Estimated by a model fitted to DFT

At the surrogate DFT-HSE06 level, a vacancy of Hf next to interstitial Cu in HfO2 in Pca21 (remark: shallow levels aren't counted) shows a transition level below conduction band (0/-1) of 4.56 eV.
At the surrogate DFT-HSE06 level, the complex formed by a substitutional P impurity at the Si site and a vacant Si site in 4H-silicon carbide in P6_3mc, hexagonal (remark: shallow levels aren't counted) shows a transition level above valence band (+1/0) of 0.66 eV.